* amorphous Fe₈₄Ni₉P₇ alloy: ML-DFT-r2SCAN (remark: a learned potential made the glass) dens. 7.55 g/cm³
* Cr1 Rh6 Y1 in #123: ML-DFT-r2SCAN formation enthalpy -0.30 eV atom⁻¹
* Ti5VN3 in Cmmm, (010) surface: ML-DFT-r2SCAN work function Φ 3.48 eV
* Rh4BiSe2 in Cmcm, (100) surface: ML-DFT-r2SCAN surface formation energy 0.82 J m-2